Surrogate-model predictions

| crystal | symmetry | case | functional | migration barrier [eV] |
|---|---|---|---|---|
| AlAs | F-43m | He migration by the interstitial mechanism, zinc-blende, charge +2 | surrogate HSE06 hybrid DFT | 1.06 |
| 3C-SiC | F-43m | Ca–vacancy pair moving on the C sublattice, neutral charge state | surrogate HSE06 hybrid DFT | 5.56 |
| rhombohedral YOF | R-3m | Mn–vacancy pair moving on the Y sublattice, 1+ charge state | ML-estimated r2SCAN meta-GGA | 3.48 |
| diamond-cubic C | Fd-3m | Sc–vacancy pair moving on the C sublattice, 1- charge state | ML-HSE06 hybrid DFT | 8.67 |